# Properties predicted by machine learning for known or invented materials (not first-principles results)

## orthorhombic Ta3B (#71)
ML-r²SCAN results
average linear thermal expansion coefficient at 300 K: 5.2 10⁻⁶/K

## Ta2GaC (P63/mmc)
ML-r²SCAN results
average linear thermal expansion coefficient at 300 K: 6.6 10⁻⁶/K